{"formula": "monoclinic NiNb2O6 (nickel niobium oxide)", "sg": "P21/c, #14", "case": "(11-3)-oriented surface, from the bulk band edges", "xc": "ML-r2SCAN meta-GGA", "ionization energy [eV]": 7.59}